A fitted model's guesses for real and hypothetical materials (not simulated directly).

With ML-r²SCAN, we obtain for YHf₂NbGe₆Pd₃₉ [C2/m] an absorptive part of the interband relative permittivity at 1.25 eV of 39.1.

Calculations on Ga₃Au₂Zr₂ [C2/m] with ML-r²SCAN yield an absorptive part of the interband relative permittivity at 1.25 eV of 31.1.

With ML-r²SCAN, we obtain for Pt₂LaGeSi [P4/nmm] an absorptive part of the interband relative permittivity at 1.25 eV of 21.3.

With ML-r²SCAN, we obtain for Sr8Ca3La3Au8 [Immm] an absorptive part of the interband relative permittivity at 1.25 eV of 23.8.

With ML-r²SCAN, we obtain for NaPtGe [Pnma] an absorptive part of the interband relative permittivity at 1.25 eV of 21.5.

With ML-r²SCAN, we obtain for Cu6Zn3Si [P21/m] an absorptive part of the interband relative permittivity at 1.25 eV of 22.0.

With ML-r²SCAN, we obtain for Al₃CoMg₂Zr₃ [P6̄2m] an absorptive part of the interband relative permittivity at 1.25 eV of 30.7.

Calculations on MgRu3B4 [Cmcm] with ML-r²SCAN yield an absorptive part of the interband relative permittivity at 1.25 eV of 13.0.

Calculations on Ni₂La₃Si₇ [R3̄m] with ML-r²SCAN yield an absorptive part of the interband relative permittivity at 1.25 eV of 37.2.

With ML-r²SCAN, we obtain for CuPt₄Y [F4̄3m] an absorptive part of the interband relative permittivity at 1.25 eV of 30.0.

Calculations on FeGa₅Zn₂Mg [I4mm] with ML-r²SCAN yield an absorptive part of the interband relative permittivity at 1.25 eV of 48.3.

With ML-r²SCAN, we obtain for Pd₄In₂MgCa₂ [Fm3̄m] an absorptive part of the interband relative permittivity at 1.25 eV of 12.3.